ML-r2SCAN+rVV10 predicts that the (110) surface of CsAt in Pm-3m (from the bulk band edges) has an IP of 5.04 eV.
ML-r2SCAN meta-GGA gives the (001) surface of Ra2ScO3F in P4/nmm (from the bulk band edges) an IP of 3.46 eV.